Estimated by a model fitted to DFT

tetragonal CoGa$_{3}$(111) with a cubic LiGa(111) overlayer | surrogate r2SCAN+rVV10 | work per unit area to separate the interface into two free surfaces 1.5 J/m²
cubic strontium sulfide (100) with a tetragonal Ta$_{2}$Ni(110) overlayer | surrogate r2SCAN+rVV10 (remark: this method failed a lab check: work of separation) | work per unit area to separate the interface into two free surfaces 1.8 J/m²
beryllium(0001)/lithium chloride (001) (rock salt structure) | surrogate r2SCAN+rVV10 (remark: this method failed a lab check: a work of adhesion's change between two substrates) | reversible work per unit area to separate the interface into two free surfaces 0.3 J/m²
P-3m1 Ni2In3(10-10) on Pnma Sr2Sn(001) | surrogate r2SCAN+rVV10 (remark: this method failed a lab check: work of separation) | work per unit area to separate the interface into two free surfaces 1.7 J/m²
cubic yttrium dihydride (111) with an orthorhombic Ru$_{2}$Si(001) overlayer | surrogate r2SCAN+rVV10 | work per unit area to separate the interface into two free surfaces 2.5 J/m²
palladium(001)/Al-terminated Ta$_{2}$AlC(0001) (211 MAX structure) | surrogate r2SCAN+rVV10 (remark: this method has passed no lab check, and failed one on pairs that react) | reversible work per unit area to separate the interface into two free surfaces 5.3 J/m²
rhombohedral Ba$_{2}$NF(10$\bar{1}$4) with a hexagonal nickel antimonide (10$\bar{1}$0) overlayer | surrogate r2SCAN+rVV10 (remark: this method failed a lab check: work of separation) | work per unit area to separate the interface into two free surfaces 1.3 J/m²
cubic cesium bromide (100) with a cubic LuPd(110) overlayer | surrogate r2SCAN+rVV10 (remark: this method failed a lab check: work of separation) | work per unit area to separate the interface into two free surfaces 0.4 J/m²
cubic FeNi$_{3}$(100) with a tetragonal Nb$_{4}$N$_{5}$(001) overlayer | surrogate r2SCAN+rVV10 | work per unit area to separate the interface into two free surfaces 3.1 J/m²
orthorhombic germanium selenide (100) with a monoclinic tantalum diantimonide (10$\bar{1}$) overlayer | surrogate r2SCAN+rVV10 (remark: this method failed a lab check: work of separation) | work per unit area to separate the interface into two free surfaces 0.5 J/m²
cubic rubidium hexachlorotellurate (100) with a tetragonal VNi$_{3}$(001) overlayer | surrogate r2SCAN+rVV10 (remark: this method failed a lab check: work of separation) | work per unit area to separate the interface into two free surfaces 0.5 J/m²
rhombohedral lanthanum aluminate (11$\bar{2}$0) with a hexagonal Ta$_{2}$GaC(0001) overlayer | surrogate r2SCAN+rVV10 (remark: this method failed a lab check: work of separation) | work per unit area to separate the interface into two free surfaces 2 J/m²
P63/mmc Tm(0001) on Fm-3m AcH2(111) | surrogate r2SCAN+rVV10 | work per unit area to separate the interface into two free surfaces 1.8 J/m²
tetragonal molybdenum disilicide (110) with a cubic CoGa(110) overlayer | surrogate r2SCAN+rVV10 | work per unit area to separate the interface into two free surfaces 3.6 J/m²
cubic lithium(111) with an orthorhombic gallium(001) overlayer | surrogate r2SCAN+rVV10 | work per unit area to separate the interface into two free surfaces 2.1 J/m²
rhombohedral diyttrium carbide (0001) with an orthorhombic Pd$_{7}$Se$_{4}$(110) overlayer | surrogate r2SCAN+rVV10 | work per unit area to separate the interface into two free surfaces 3.3 J/m²
tetragonal pentatantalum trisilicide (110) with a tetragonal tin(110) overlayer | surrogate r2SCAN+rVV10 | work per unit area to separate the interface into two free surfaces 2.9 J/m²
tetragonal AlGaAs$_{2}$(100) [zincblende (110)] with a hexagonal titanium monoselenide (10$\bar{1}$0) overlayer | surrogate r2SCAN+rVV10 (remark: this method failed a lab check: work of separation) | work per unit area to separate the interface into two free surfaces 0.5 J/m²
cubic NbRh$_{3}$(111) with a cubic HoTl(111) overlayer | surrogate r2SCAN+rVV10 | work per unit area to separate the interface into two free surfaces 3.5 J/m²
Pm-3m TiRe(110) on I4/mmm Ca4P2O(001) | surrogate r2SCAN+rVV10 (remark: this method failed a lab check: work of separation) | work per unit area to separate the interface into two free surfaces 1.8 J/m²
tetragonal Sr$_{2}$ZnN$_{2}$(001) with a cubic cadmium oxide (100) overlayer | surrogate r2SCAN+rVV10 | work per unit area to separate the interface into two free surfaces 1.1 J/m²
cubic germanium(100) with a cubic trinickel silicide (100) overlayer | surrogate r2SCAN+rVV10 (remark: this method failed a lab check: work of separation) | work per unit area to separate the interface into two free surfaces 3.1 J/m²
cubic NbRh$_{3}$(100) with a cubic palladium(110) overlayer | surrogate r2SCAN+rVV10 | work per unit area to separate the interface into two free surfaces 4.5 J/m²
trigonal MgBe$_{2}$N$_{2}$(0001) with a tetragonal Ti$_{3}$Ge(110) overlayer | surrogate r2SCAN+rVV10 (remark: this method failed a lab check: work of separation) | work per unit area to separate the interface into two free surfaces 1.5 J/m²
orthorhombic YCuS$_{2}$(100) with a cubic aluminum(100) overlayer | surrogate r2SCAN+rVV10 (remark: this method failed a lab check: work of separation) | work per unit area to separate the interface into two free surfaces 0.7 J/m²
cubic zinc sulfide (110) with an orthorhombic scandium digermanide (021) overlayer | surrogate r2SCAN+rVV10 (remark: this method failed a lab check: work of separation) | work per unit area to separate the interface into two free surfaces 0.9 J/m²
trigonal germanium nitride (10$\bar{1}$0) with a rhombohedral sodium bifluoride (01$\bar{1}$2) overlayer | surrogate r2SCAN+rVV10 | work per unit area to separate the interface into two free surfaces 1.1 J/m²
P-3m1 Sb2Te(0001) on P-6m2 WC(10-10) | surrogate r2SCAN+rVV10 | work per unit area to separate the interface into two free surfaces 1.1 J/m²
titanium dioxide (100) [P4$_{2}$/mnm] with a hexagonal chromium aluminum carbide (10$\bar{1}$0) overlayer | surrogate r2SCAN+rVV10 (remark: this method failed a lab check: work of separation) | work per unit area to separate the interface into two free surfaces 1.1 J/m²
Pnnm FeSe2(101) on Pnma CuSbS2(001) | surrogate r2SCAN+rVV10 | work per unit area to separate the interface into two free surfaces 0.4 J/m²
orthorhombic Cu$_{2}$MgSiS$_{4}$(110) with an orthorhombic tantalum monoboride (010) overlayer | surrogate r2SCAN+rVV10 (remark: this method failed a lab check: work of separation) | work per unit area to separate the interface into two free surfaces 2.1 J/m²
cubic germanium(100) with a rhombohedral SmSI(0001) overlayer | surrogate r2SCAN+rVV10 | work per unit area to separate the interface into two free surfaces 0.2 J/m²